Rough figures, taken from calculations and perturbed at random

[approximate r2SCAN meta-GGA] monoclinic HfO2 (P2_1/c), vanadium diffusing interstitially, monoclinic, charge state +2, unpaired electrons: 3: energy barrier for migration along [1 0 1] = 2.41 eV
[approximate HSE06 hybrid DFT] cubic MgO (Fm-3m), chromium diffusing interstitially, rock-salt, charge state +3, unpaired electrons: 3 (remark: 1 of the search's elastic bands or relaxations gave no result, which could hide a lower path; In r2SCAN a form with the displaced host atom further from the guest, or the host further rearranged, lies up to 0.8 eV below the lowest compact form): migration energy (Em) for three-dimensional transport = 1.36 eV